Estimates for ideal, clean interfaces

Within surrogate r2SCAN+rVV10, the Fe(110)–ilmenite-type MgTiO3(10−14) interface (remark: this method failed a lab check: a work of adhesion's change between two substrates) is found to have a reversible work per unit area to separate the interface into two free surfaces of 1.7 J m⁻².
Within surrogate r2SCAN+rVV10, tetragonal Mo2B(001) on tetragonal Cu2ZnSnSe4(100) (remark: this method failed a lab check: work of separation) is found to have a work per unit area to separate the interface into two free surfaces of 3 J m⁻².